| Formula | Space group | Method | Remark | Result |
|---|---|---|---|---|
| Ti₆FeCr₂ | P-62m | ML-r2SCAN meta-GGA | - | modulus of rigidity (G) 48.0 GPa |
| amorphous Hf₄₀In₂₄H₃₆ (ρ = 2.581 g/cm³) | - | ML-r2SCAN meta-GGA | a learned potential made the glass | low-frequency dielectric constant 17.7 |
| TiBa on amorphous Al2O3 | - | ML-r2SCAN meta-GGA | a learned potential made the glass; this method failed a lab check | effective work function of the metal on the dielectric 3.25 eV |
| Nb₃Co₃C₅ | Cm | ML-r2SCAN meta-GGA | - | predicted E_gap 0.00 eV |